Formula & Symmetry & Functional & Phonon free energy at 100 K [meV/atom] \\
\hline
half-Heusler ErPdSb & - & ML-r²SCAN & 16.4 \\
Ba$_2$YCoO$_6$ & Fm$\bar{3}$m, no. 225 & ML-r2SCAN+U & 51.0 \\
Ti$_4$SiN$_4$ & Cmcm, no. 63 & ML-r²SCAN & 72.9 \\
Sr6YLu(BO3)6 & R-3 & ML-r²SCAN & 84.2 \\
La3Co2Ge3 & Cmcm & ML-r²SCAN & 18.0 \\
Ba2ZnF6 & Pnnm & ML-r²SCAN & 34.0 \\
CaS$_2$O$_7$ (calcium disulfate) & P$\bar{1}$, no. 2 & ML-r²SCAN & 92.3 \\
AgPdCl$_6$ & C2, no. 5 & ML-r2SCAN+rVV10 & 27.8 \\
Cs$_2$NaGaF$_6$ & P$\bar{3}$m1, no. 164 & ML-r²SCAN & 35.8 \\
Sr2Hf2In2S5O4 & P212121 & ML-r²SCAN & 41.1 \\
KLaNi(CN)$_6$ & P$\bar{3}$1c, no. 163 & ML-r²SCAN & 94.7 \\
Zr$_2$Si (dizirconium silicide) & Pnma, no. 62 & ML-r²SCAN & 34.7 \\
AgIn3P2S2 & P-4m2 & ML-r2SCAN+rVV10 & 28.6 \\
PrCu2Ge2 & I4/mmm, #139 & ML-r²SCAN & 22.2 \\
Dy$_2$Ge$_2$O$_7$ (dysprosium digermanate) & P4$_1$2$_1$2, no. 92 & ML-r²SCAN & 67.7 \\
Ba$_5$Ga$_2$N$_4$ & Cmce, no. 64 & ML-r²SCAN & 26.9 \\